Estimates for ideal, clean interfaces

At the surrogate r2SCAN+rVV10 level, Ni3P(110) (I-4) with a Ta(100) (Im-3m) overlayer shows an interfacial work of separation of 4.33 J/m2.
At the surrogate r2SCAN+rVV10 level, BaTiO3(110) (P4mm) with a NbSe3(001) (P21/m) overlayer (remark: this method failed a lab check: work of separation) shows an interfacial work of separation of 0.64 J/m2.